Estimated by a model fitted to DFT

We ran ML-predicted hybrid DFT (HSE06) on a Ca_Hf-Mn_Hf pair in monoclinic HfO2 and found that its pair binding energy (energy cost of separating the pair) for (Ca_Hf–Mn_Hf)²⁺ formed from Ca_Hf⁰ + Mn_Hf²⁺ is 0.5 eV. When a Fe_Al-In_Al pair in 2H-AlN is calculated with surrogate hybrid DFT (HSE06), the pair binding energy (energy cost of separating the pair) for (Fe_Al–In_Al)¹⁻ formed from Fe_Al¹⁻ + In_Al⁰ is 0.03 eV. When a B_C-Li_i pair in 3C-SiC is calculated with ML-predicted hybrid DFT (HSE06), the pair binding energy (energy cost of separating the pair) for (B_C–Li_i)¹⁺ formed from B_C⁰ + Li_i¹⁺ is 0.48 eV. When a Mg_Be-N_O pair in bromellite (BeO) is calculated with ML-estimated hybrid DFT (HSE06), the pair binding energy (energy cost of separating the pair) for (Mg_Be–N_O)¹⁻ formed from Mg_Be⁰ + N_O¹⁻ is -0.02 eV. We ran ML-predicted hybrid DFT (HSE06) on a C_O-Sc_La pair in A-type La2O3 and found that its pair binding energy (energy cost of separating the pair) for neutral pair from neutral constituents is 0.71 eV. When Cd on Ga's site next to Si on As's site in zinc-blende GaAs (F-43m) is calculated with ML-hybrid DFT (HSE06), the pair binding energy (energy cost of separating the pair) for neutral pair from neutral constituents is 0.13 eV. When a defect pair of interstitial cobalt and interstitial vanadium in ceria (CeO2) is calculated with ML-predicted hybrid DFT (HSE06), the pair binding energy (energy cost of separating the pair) for (Co_i–vanadium_i)²⁺ formed from Co_i¹⁺ + vanadium_i¹⁺ is 0.51 eV. When a Nb_Zr-Ta_Zr pair in monoclinic ZrO2 (P21/c) is calculated with estimated hybrid DFT (HSE06), the pair binding energy (energy cost of separating the pair) for (Nb_Zr–Ta_Zr)⁰ formed from Nb_Zr¹⁻ + Ta_Zr¹⁺ is 0.26 eV. We ran estimated hybrid DFT (HSE06) on Ta on Ga's site next to Zr on Ga's site in wurtzite GaN (P63mc) and found that its pair binding energy (energy cost of separating the pair) for Fermi level in the middle of the gap is -0.78 eV. We ran surrogate hybrid DFT (HSE06) on a F_O-Zn_Ti pair in rutile TiO2 and found that its pair binding energy (energy cost of separating the pair) for (F_O–Zn_Ti)²⁺ formed from F_O¹⁺ + Zn_Ti¹⁺ is 0.24 eV. When a Be_W-Vac_Se pair in 2H-WSe2 is calculated with ML-hybrid DFT (HSE06), the pair binding energy (energy cost of separating the pair) for (Be_W–Vac_Se)⁰ formed from Be_W⁰ + Vac_Se⁰ is 1.48 eV. When an In_Ga-Re_Ga pair in β-Ga2O3 is calculated with ML-hybrid DFT (HSE06), the pair binding energy (energy cost of separating the pair) for (In_Ga–Re_Ga)³⁺ formed from In_Ga⁰ + Re_Ga³⁺ is -0.1 eV.